Estimated by a model fitted to DFT

A complex of a hydrogen interstitial defect and gallium on the silicon site in sinoite (disilicon dinitride oxide) was studied in estimated HSE (remark: shallow levels aren't counted), where its trap level Et − Ev (0/-2) equals 4.77 eV.

Within ML-estimated HSE, a complex of zinc on the aluminum site and tin on the aluminum site in aluminum nitride (AlN) is found to have a pairing energy for neutral pair from neutral constituents (> 0 is attractive) of 4.39 eV.

Within ML-estimated r²SCAN, migration of the copper interstitial in carbon (C) (Fd3̄m) (diamond-cubic, q = -1) is found to have a migration barrier of 1.5 eV.

A complex of molybdenum on the lanthanum site and molybdenum on the lanthanum site in hexagonal lanthanum oxide (P3̄m1) was studied in surrogate HSE (remark: shallow levels aren't counted), where its trap level Et − Ev (-3/-4) equals 4.85 eV.